formula; symmetry; system; method; remark; result
non-crystalline 29In2O3·40SnO2·31GeO2; -; -; ML-r2SCAN; a learned potential made the glass; static dielectric constant ε0 13.9
TiN (001) on rutile-type SnO2 (100); -; -; ML-r2SCAN+rVV10 with HSE06 band edges; -; n-type Schottky barrier -0.66 eV
amorphous As85Al15 oxynitride with 21% N; -; -; an ML model of a learned potential; -; dens. 3.81 g/cc
Fe4Sb8ScY3; Pnma; (101) surface; ML-RPBE; -; adsorption energy of CO calculated with the RPBE functional -1.25 eV
BaF2; Pnma; O on the F site; ML-HSE06; further charges may be stable; charge-state transition level (+/0) referenced to the VBM 1.88 eV
ordered GaSe0.75S0.25; P3m1; -; ML-r2SCAN+rVV10; -; G-modulus 20.4 GPa
Ag2Ba4In10Sr9; Cm; -; ML-PBEsol; -; electron-phonon resistivity at 300 K 144 uOhm cm
Be2CaTe3; Cmc21; (100) surface; ML-r2SCAN; -; surface energy per unit area 0.27 J m-2
C30H36S4; P-1; (01-1) surface; ML-r2SCAN; -; surface energy per unit area 0.03 J m-2
I-42d CuBS2(101) on F-43m GaAs(110); -; -; ML-r2SCAN+rVV10 with HSE06 band edges; -; ΔEv (CuBS2 relative to GaAs) -0.48 eV
As2Ca8Si; C2/m; -; ML-r2SCAN; -; bulk modulus B 30.1 GPa
ZnSe–Al0.3125In0.6875P heterointerface grown on GaAs(110); -; -; ML-HSE06 + spin-orbit coupling; this method failed a lab check; ΔEv (ZnSe relative to In0.6875Al0.3125P) -0.44 eV